Estimates for ideal, clean interfaces

film of fcc Pt(111) on orthorhombic Nb3B4(001) / ML-predicted r2SCAN+rVV10 / W_sep: 5.4 J m-2
film of orthorhombic Cr3C2(100) on cubic Ge(110) / ML-predicted r2SCAN+rVV10 (remark: this method failed a lab check: work of separation) / W_sep: 3.2 J m-2